Machine-learning estimates, not calculations

We ran estimated HSE06 on Mo_{Hf}–Vac_{Hf} in ferroelectric orthorhombic HfO₂ and found that its pairing energy (Mo_{Hf} (q = +2) + Vac_{Hf} (q = -4) -> (Mo_{Hf}-Vac_{Hf}) (q = -2), energy cost of separating the pair) is 2.02 eV.
We ran surrogate r²SCAN on Cuᵢ diffusion in zincblende BN (neutral) and found that its migration barrier is 0.63 eV.
When Cd_{Zr}–Hf_{Zr} in monoclinic O₂Zr in P2₁/c, No. 14 is calculated with ML-estimated HSE06, the pairing energy (Fermi level at the host's own trapped hole's level, energy cost of separating the pair) is -0.02 eV.
When Cu on Ga's site next to In on Ga's site in beta-Ga2O3 in C2/m is calculated with ML-predicted HSE06, the pairing energy (Fermi energy at the conduction band edge, energy cost of separating the pair) is 0.02 eV.
We ran ML-estimated HSE06 on Feᵢ diffusion in ordered zincblende In₀.₅Ga₀.₅As (neutral) and found that its migration barrier is 0.32 eV.
When Ca on Zn's site next to a vacancy of Zn in wurtzite ZnO in P63mc is calculated with ML-estimated HSE06, the pairing energy (Fermi energy at mid-gap, energy cost of separating the pair) is 0.24 eV.
When Ruᵢ diffusion in GaP (+1 charge state) is calculated with estimated r²SCAN, the migration barrier is 0.93 eV.
We ran ML-predicted HSE06 on Sb_{Si}–Zn_{Zr} in zircon (O₄SiZr) and found that its pairing energy (Sb_{Si} (q = +1) + Zn_{Zr} (q = 0) -> (Sb_{Si}-Zn_{Zr}) (q = +1), energy cost of separating the pair) is 0.43 eV.
We ran ML-estimated HSE06 on F_{Se}–Y_{Zn} in SeZn (remark: shallow levels aren't counted) and found that its (0/2+) defect level above the top of the valence band is 1.7 eV.
We ran surrogate r²SCAN on diffusion of the Bi_{Si}-Vac_{Si} complex in 4H-CSi (-1 charge state) and found that its migration barrier is 4.14 eV.
We ran ML-predicted HSE06 on Ga_{N}–Vac_{Si} in β-N₄Si₃ (remark: shallow levels aren't counted) and found that its (2+/3+) defect level above the top of the valence band is 0.72 eV.
When Ti on Cd's site next to interstitial F in zinc-blende CdTe in F-43m is calculated with estimated HSE06, the pairing energy (neutral defects, energy cost of separating the pair) is 1.15 eV.
We ran ML-HSE06 on Vac_{Al}–Cᵢ in AlN (remark: shallow levels aren't counted) and found that its (2-/-) defect level above the top of the valence band is 3.82 eV.
When Al_{Sc}–Sr_{Sc} in C-type O₃Sc₂ is calculated with ML-estimated HSE06, the pairing energy (neutral defects, energy cost of separating the pair) is 0.77 eV.
We ran ML-estimated HSE06 on In on Ca's site next to interstitial N in CaF2 in Fm-3m (remark: shallow levels aren't counted) and found that its (2-/0) defect level above the top of the valence band is 8.27 eV.
When Mn_{Ga}–Cuᵢ in GaN is calculated with surrogate HSE06, the pairing energy (Mn_{Ga} (q = +1) + Cuᵢ (q = +1) -> (Mn_{Ga}-Cuᵢ) (q = +2), energy cost of separating the pair) is 0.38 eV.
When diffusion of the C_{N}-Vac_{N} complex in orthorhombic N₂OSi₂ (-2 charge state) is calculated with estimated r²SCAN, the migration barrier is 4.49 eV.
We ran surrogate HSE06 on S_{O}–Kᵢ in MgO (remark: shallow levels aren't counted) and found that its (+/3+) defect level above the top of the valence band is 0.26 eV.
We ran surrogate HSE06 on Al_{C}–Kᵢ in diamond (C) and found that its pairing energy (Al_{C} (q = 0) + Kᵢ (q = +1) -> (Al_{C}-Kᵢ) (q = +1), energy cost of separating the pair) is 0.85 eV.
We ran ML-predicted HSE06 on In_{Ge}–K_{Ge} in Ge (remark: shallow levels aren't counted) and found that its (2-/-) defect level above the top of the valence band is 0.62 eV.
When Feᵢ diffusion in cuprite Cu₂O (+3 charge state) is calculated with surrogate r²SCAN, the migration barrier is 0.55 eV.
When Crᵢ–Feᵢ in Si is calculated with estimated HSE06, the pairing energy (Crᵢ (q = +1) + Feᵢ (q = +1) -> (Crᵢ-Feᵢ) (q = +2), energy cost of separating the pair) is 0.14 eV.
We ran ML-predicted HSE06 on Be on Al's site next to W on Al's site in θ-Al2O3 in C2/m and found that its pairing energy (Be_{Al} (q = -1) + W_{Al} (q = +1) -> (Be_{Al}-W_{Al}) (q = 0), energy cost of separating the pair) is 0.62 eV.
We ran surrogate HSE06 on Fe_{Hf}–Liᵢ in ordered Hf₀.₅Zr₀.₅O₂ in Pc, No. 7 (alloy with ordered site occupancy) (remark: shallow levels aren't counted) and found that its (+/2+) defect level above the top of the valence band is 0.55 eV.
We ran estimated HSE06 on La_{Hf}–Niᵢ in hafnon (HfO₄Si) (remark: shallow levels aren't counted) and found that its (+/2+) defect level above the top of the valence band is 1.3 eV.
When Li_{Sn}–Cuᵢ in rutile O₂Sn is calculated with estimated HSE06, the pairing energy (neutral defects, energy cost of separating the pair) is 6.02 eV.
We ran ML-estimated r²SCAN on diffusion of the P_{Ir}-Vac_{Ir} complex in Ir and found that its migration barrier is 1.67 eV.
We ran ML-HSE06 on As_{Si}–Cuᵢ in alpha-quartz O₂Si in P3₂21, No. 154 and found that its pairing energy (As_{Si} (q = -1) + Cuᵢ (q = -1) -> (As_{Si}-Cuᵢ) (q = -2), energy cost of separating the pair) is 0.26 eV.
We ran ML-r²SCAN on Bᵢ diffusion in wurtzite BeO (+1 charge state) and found that its migration barrier is 1.15 eV.
When F_{O}–Li_{La} in A-type La₂O₃ is calculated with ML-HSE06, the pairing energy (F_{O} (q = +1) + Li_{La} (q = 0) -> (F_{O}-Li_{La}) (q = +1), energy cost of separating the pair) is 0.47 eV.
We ran estimated r²SCAN on Geᵢ diffusion in tetragonal OSn (+2 charge state) and found that its migration barrier is 0.96 eV.
When In_{W}–Zn_{W} in 2H-S₂W is calculated with ML-estimated HSE06, the pairing energy (neutral defects, energy cost of separating the pair) is 0.41 eV.